Estimates, from a fitted model

Columns: ML-estimated Debye temperature Θ_D [kelvin]; ML-estimated room-temperature thermal conductivity [W/(m K)]; ML-estimated volume per atom V₀ [Å³]; ML-estimated Youngs modulus [GPa]
CrAs2 is 431 6.4 16.08 195
DyRhAs is 260 6.6 18.51 143
KBi is 127 4.2 39.1 20.7
PrHg2 is 171 13 24.8 72
LaNi2P0.65Ge1.35 (I4/mmm) is 333 16 16.67 135
Pt0.75Rh0.25 is 277 60 14.68 216
LaCo4Si12 is 598 14 14.20 236
Ti0.67Zr0.33ZnNi2Sb2 is 333 3.0 17.75 136